Output of a DFT surrogate for real and hypothetical materials

## cadmium selenide (10-10) contacted by ZrOs
ML-r²SCAN with HSE06 band edges results
remark: this method failed a lab check
electron barrier: -0.25 eV

## silicon(100) contacted by iridium oxide, with Al segregation
ML-r²SCAN with HSE06 band edges results
remark: this method failed a lab check
electron barrier: 0.59 eV

## cadmium selenide (000-1) contacted by yttrium monoselenide
ML-r²SCAN with HSE06 band edges results
remark: this method failed a lab check
electron barrier: -0.08 eV

## zinc oxide (10-10) contacted by magnesium diboride
ML-r²SCAN with HSE06 band edges results
remark: this method failed a lab check
electron barrier: -0.14 eV

## H-terminated diamond(111) contacted by YPt3
ML-r²SCAN with HSE06 band edges results
remark: this method failed a lab check
electron barrier: 4.24 eV

## PdGa5 on Ga2AsSb(110)
ML-r²SCAN with HSE06 band edges results
remark: this method failed a lab check
electron barrier: 0.26 eV

## CuTe on ZnO(10-10)
ML-r²SCAN with HSE06 band edges results
remark: this method failed a lab check
electron barrier: 0.49 eV

## InGaAs2(001) contacted by MoRh3
ML-r²SCAN with HSE06 band edges results
remark: this method failed a lab check
electron barrier: 0.03 eV

## LaIr5 on diamond(001)
ML-r²SCAN with HSE06 band edges results
remark: this method failed a lab check
electron barrier: 4.14 eV

## La4Rh3 on H-terminated diamond(110)
ML-r²SCAN with HSE06 band edges results
remark: this method failed a lab check
electron barrier: 3.74 eV

## aluminum phosphide (001) contacted by Hf2Cu
ML-r²SCAN with HSE06 band edges results
remark: this method failed a lab check
electron barrier: 0.42 eV

## LaGe on 4H-SiC(0001)
ML-r²SCAN with HSE06 band edges results
remark: this method failed a lab check
electron barrier: 0.99 eV

## SiGe(100) contacted by ZrCr2
ML-r²SCAN with HSE06 band edges results
remark: this method failed a lab check
electron barrier: 0.52 eV

## germanium(100) contacted by ZrNi2Si2
ML-r²SCAN with HSE06 band edges results
remark: this method failed a lab check
electron barrier: 0.60 eV

## HfRh3 on AlAs(110)
ML-r²SCAN with HSE06 band edges results
remark: this method failed a lab check
electron barrier: 0.82 eV

## 6H-SiC(0001) contacted by TaPt3
ML-r²SCAN with HSE06 band edges results
remark: this method failed a lab check
electron barrier: 1.45 eV

## 4H-SiC(0001) contacted by Ca3Au
ML-r²SCAN with HSE06 band edges results
remark: this method failed a lab check
electron barrier: 1.17 eV

## 3C-SiC(110) contacted by PtSb
ML-r²SCAN with HSE06 band edges results
remark: this method failed a lab check
electron barrier: 0.69 eV

## 3C-SiC(110) contacted by RhSn2
ML-r²SCAN with HSE06 band edges results
remark: this method failed a lab check
electron barrier: 0.72 eV

## silicon(100) contacted by ruthenium diboride, with Pt segregation
ML-r²SCAN with HSE06 band edges results
remark: this method failed a lab check
electron barrier: 0.66 eV

## RuB2 on Si(001), with segregated Sc
ML-r²SCAN with HSE06 band edges results
remark: this method failed a lab check
electron barrier: 0.39 eV

## 3C-SiC(100) contacted by Sc3In
ML-r²SCAN with HSE06 band edges results
remark: this method failed a lab check
electron barrier: 0.23 eV

## CaGe on O-terminated diamond(110)
ML-r²SCAN with HSE06 band edges results
remark: this method failed a lab check
electron barrier: 2.86 eV

## InAlAs2(001) contacted by ScNi
ML-r²SCAN with HSE06 band edges results
remark: this method failed a lab check
electron barrier: 0.25 eV